Properties predicted by machine learning for real and hypothetical materials (not calculations).

ML-r2SCAN+rVV10 run on MnSeF (C2/m, monoclinic) finished: upper limit of the phonon spectrum = 423 cm^-1
ML-r²SCAN run on TeSeO5 (P-1, triclinic) finished: upper limit of the phonon spectrum = 952 cm^-1
ML-r²SCAN run on Na12Ac9Np3P4S30 (C2, monoclinic) finished: upper limit of the phonon spectrum = 481 cm^-1
ML-r²SCAN run on GePN3 (P21, monoclinic) finished: upper limit of the phonon spectrum = 1311 cm^-1
ML-r²SCAN run on CsN10 (Im-3, cubic) finished: upper limit of the phonon spectrum = 2196 cm^-1
ML-r²SCAN run on Cu2ZnGeTe4 (I-42m, tetragonal) finished: upper limit of the phonon spectrum = 226 cm^-1
ML-r²SCAN run on PrSF (Pbam, orthorhombic) finished: upper limit of the phonon spectrum = 404 cm^-1
ML-r²SCAN run on MgCu3 (Pm-3m, cubic) finished: upper limit of the phonon spectrum = 303 cm^-1
ML-r²SCAN run on Li2CaSiO4 (C2221) finished: upper limit of the phonon spectrum = 1017 cm^-1
ML-r²SCAN run on Na7AgPd8Cl6F42 (P-1, triclinic) finished: upper limit of the phonon spectrum = 662 cm^-1
ML-r²SCAN run on Rb7LiGe3PdF24 (P21, monoclinic) finished: upper limit of the phonon spectrum = 668 cm^-1
ML-r2SCAN+rVV10 run on Mn2FeGeTeO4 (Ima2, orthorhombic) finished: upper limit of the phonon spectrum = 713 cm^-1